(-132) GeCd<sub>8</sub>Hg<sub>3</sub>S<sub>12</sub> surface (space group P1, #1) by ML-r2SCAN meta-GGA -> γ<sub>surf</sub> 0.35 J/m^2